Neural-network predictions for possibly hypothetical materials (not calculations).

## AgNiPtCu in No. 216
ML-r²SCAN results
sunlight absorbed by an opaque piece: 33 %